{"compound": "Al₃Ga₃P₂O₁₂", "space_group": "Pccm", "method": "ML-r²SCAN+U and HSE06", "electronic part of the polarisability (α_el) [Å³ per formula unit]": 21.6}
{"compound": "Fr₃TiI₇", "space_group": "P4/mbm", "method": "ML-r2SCAN", "electronic part of the polarisability (α_el) [Å³ per formula unit]": 65.0}
{"compound": "Gd₂MnFeO₆", "space_group": "P2₁/c", "method": "ML-HSE06", "electronic part of the polarisability (α_el) [Å³ per formula unit]": 15.9}
{"compound": "Ag2InFeS4", "space_group": "I-4", "method": "ML-r2SCAN", "electronic part of the polarisability (α_el) [Å³ per formula unit]": 31.0}